Compound & Space group & Case & Method & Remark & Result \\
\hline
Sc$_{2}$Si$_{2}$O$_{7}$ (111)/TiN (001) interface & - & - & ML-r2SCAN+rVV10 with HSE06 band edges & - & Φ$_{Bn}$ 1.38 eV \\
Ag$_{2}$HfSe$_{3}$ & #11 & - & ML-r2SCAN+rVV10 & - & conduction-band effective mass 0.76 m_e \\
RbKSc2S4 & P-6m2 & Mg on Rb's site & ML-HSE06 hybrid DFT & further charges may be stable & trap level E$_{t}$ − E$_{v}$ (+1/0) 2.63 eV \\
Sr2Sb2O7 & Fd-3m & - & ML-HSEsol & - & estimated bandgap energy 1.78 eV \\
W$_{3}$Hf gate electrode on amorphous SiO$_{2}$ & - & - & ML-r2SCAN meta-GGA & a learned potential made the glass & work of adhesion W$_{ad}$ for rigid separation 2.54 J m-2 \\
amorphous SiO2/HfO2 with an oxide layer of 75% Y and 25% B & - & - & ML-r2SCAN meta-GGA & a learned potential made the glass; this method failed a lab check; the HfO2 is largely crystalline & threshold-voltage change (ΔV$_{TH}$) -0.312 V \\
two-layer V$_{2}$CS$_{2}$ slab & - & - & ML-r2SCAN+rVV10 & this method failed a lab check & reversible work of separation per unit interface area 0.401 J m-2 \\
C14H15NO6 & R3 & at 300 K & ML-r2SCAN meta-GGA & - & lattice thermal conductivity κ$_{l}$ in the absence of isotopic disorder 1.20 W m-1 K-1 \\
KAl$_{7}$Si$_{2}$F$_{30}$ & #147 & - & ML-r2SCAN meta-GGA & - & incompressibility 38.6 GPa \\
Ge$_{2}$IrTe$_{2}$Se$_{2}$ & #12 & neutral Ge vacancy, germanium-rich environment & ML-r2SCAN+rVV10 & - & formation energy E$_{f}$ 1.66 eV \\
Ti$_{5}$NbGe$_{4}$ & #12 & - & ML-r2SCAN meta-GGA & - & estimated bandgap energy 0.00 eV \\
LiLa4P & F-43m & (100) surface & ML-r2SCAN meta-GGA & - & E$_{surf}$ 0.72 J m-2 \\
Li2Ge5 & P4/mbm & (001) surface & ML-r2SCAN meta-GGA & - & work function φ 3.92 eV \\
amorphous Ge$_{0.57}$Ga$_{0.43}$O$_{1.785}$ & - & - & ML-r2SCAN+rVV10 & a learned potential made the glass & formation energy E$_{f}$ -1.80 eV per atom \\
RbZn$_{3}$F$_{9}$ & #191 & - & ML-r2SCAN meta-GGA & - & estimated bandgap energy 0.00 eV \\
B$_{11}$Fe$_{63}$Nb$_{4}$Si$_{22}$ glass & - & - & ML-r2SCAN meta-GGA & a learned potential made the glass; the modulus is about 15% above a fully relaxed glass's & Young's modulus 170 GPa \\